crystal; symmetry; functional; result
LaTlPb4O7; Amm2; ML-HSE06; predicted direct band gap 2.56 eV
Ca₂ZnAs₂; #36; ML-r2SCAN+rVV10 and r2SCAN; peak electromechanical coupling k² of the shear thickness mode 15.5 %